Neural-network predictions for possibly hypothetical materials (not simulated directly):

Crystal	Symmetry	System	Method	Remark	Result
Nb$_3$Pt(110) deposited on NaMgF$_3$(001)	-	-	ML-r2SCAN+rVV10	this method failed a lab check	work of interfacial separation 1.20 J m⁻²
Sc3ZrRh4	Cmme	-	ML-r²SCAN	-	ΔH$_f$ -0.99 eV per atom
CaPtO$_3$(110)/BaCu$_4$S$_3$(011) heterostructure	-	-	ML-r2SCAN+rVV10 with HSE06 band edges	-	hole barrier from CaPtO$_3$ into BaCu$_4$S$_3$ -0.73 eV
Na3ScAs2	Ibam	at 300 K	ML-r2SCAN+rVV10	-	κ$_L$ (isotopically pure) 1.53 W m⁻¹ K⁻¹
single-layer α-In$_2$Se$_3$ (tetrahedral In down) contacted by Cu(110)	-	-	ML-r2SCAN+rVV10 with HSE06 band edges	this method failed a lab check	Φ$_{Bn}$ 0.17 eV
BaGeO$_3$ (barium germanate)	I4/mcm	Ba–Ge exchange defect, charge: 0	ML-r²SCAN	-	antisite pair formation energy (nearby sites) 7.14 eV
Ca3Y24Fe6Co	Fmmm	-	ML-r²SCAN	-	modulus of rigidity 21.5 GPa
amorphous TeBO$_x$ (Te:B = 88:12)	-	-	ML-r2SCAN+rVV10	a learned potential made the glass	elastic modulus (E) 45.7 GPa